# Machine-learning estimates for known or invented materials (not first-principles results)

1. BaCo8Mn3Sn5 in No. 164: ML-DFT-r2SCAN plasma energy 2.92 eV
2. Zr2O(PO4)2 in C2/m: ML-DFT-r2SCAN bulk modulus B0 99 GPa
3. Ga(010)/Sn-terminated Ti2SnC(0001) stack: ML-r2SCAN+rVV10 (remark: this method failed a lab check) ideal work of separation (W_sep) 1.66 J/m²
4. Ca3Mn12Ni8O25Pb2 in No. 1: ML-r2SCAN+U effective mass of a hole (m*h) 5.6 m₀
5. Br4Cd3I3In3S3Xe2 in No. 146: ML-r2SCAN+rVV10 effective mass of a hole (m*h) 1.94 m₀
6. NbC(100)/Cr2AlC(10-10) stack: ML-r2SCAN+rVV10 (remark: this method failed a lab check) separation work 1.64 J/m²
7. AlLiS2 in No. 15, (001) surface: ML-r2SCAN+rVV10 ionisation energy 6.23 eV
8. BaSr4Au2O8 in I4/mmm: ML-DFT-r2SCAN predicted bandgap energy 1.69 eV
9. amorphous Ge31In18Te51: ML-r2SCAN+rVV10 (remark: a learned potential made the glass) formation energy per atom -0.08 eV per atom
10. Ga3Mg3Mn in No. 12, (20-1) surface: ML-RPBE RPBE adsorption energy of N -0.05 eV
11. Co11TiZr in No. 14: ML-DFT-r2SCAN G 74 GPa
12. Ti5Nb5ZnIn in R3: ML-DFT-r2SCAN predicted bandgap energy 0.00 eV
13. NaBr(100)/Si(100) heterointerface, lattice match 2: ML-r2SCAN+rVV10 with HSE06 band edges valence band step from Si to NaBr -3.00 eV
14. InLi4S8Y3 in No. 166: ML-r2SCAN+rVV10 (remark: without LO-TO splitting) highest optical phonon frequency at Γ 341 1/cm
15. Ta2GaGe3 in Pmma, (011) surface: ML-DFT-r2SCAN specific surface energy 1.48 J/m²
16. Tl(0001)/B-terminated Mo2B(001) stack: ML-r2SCAN+rVV10 (remark: this method failed a lab check) ideal work of separation (W_sep) 1.54 J/m²